Surrogate-model predictions for known or invented materials (not calculations)

ML-r2SCAN+rVV10 with HSE06 band edges run on GeMoSe₄ (space group #35), substitutional C impurity at the Se site (remark: further charges may be stable) finished: (-/0) level relative to the valence band maximum = 0.68 eV
ML-r2SCAN+rVV10 run on film of Cu(111) on KBr(001) (remark: this method failed a lab check) finished: interfacial cleavage energy = 0.42 J/m2
ML-HSEsol run on Be₇CaCu₁₅RbGe₈Te₃₂ (space group #1) finished: enthalpy of formation = -0.29 eV/atom
ML-DFT-r2SCAN run on AgSi gate electrode on amorphous Al₂O₃ (remark: a learned potential made the glass) finished: unrelaxed work of adhesion = 0.96 J/m2
ML-DFT-HSE06 run on melt-quenched amorphous Si₀.₁₇As₀.₀₈Te₀.₅Se₀.₂₅ (remark: a learned potential made the glass) finished: estimated bandgap without tail states = 1.73 eV
ML-DFT-r2SCAN run on LaB₇C₃N₄ (space group #176), neutral vacancy on the N sublattice, N-rich growth conditions finished: formation enthalpy = 6.51 eV
ML-DFT-r2SCAN run on W4P3Te2 (space group R3m) finished: shear modulus G = 46.4 GPa
ML-DFT-r2SCAN run on MgCa₂O₃ (space group #36) finished: ε_∞ (r2SCAN) = 3.07
ML-RPBE run on CrB-type MnB(100) finished: E_ad of H using RPBE = -0.43 eV
ML-r2SCAN+rVV10 with HSE06 band edges run on MgO(100) on a Cs₂HgO₂(110) substrate, lattice match 3 finished: valence-band offset (MgO minus Cs₂HgO₂) = -0.02 eV
ML-r2SCAN+rVV10 run on Au(110) contact to single-layer SnS₂ finished: rigid work of separation = 0.82 J/m2
ML-r2SCAN+rVV10 run on PbLiRb₂Cl₅ (space group #36) finished: electron band mass = 1.12 mₑ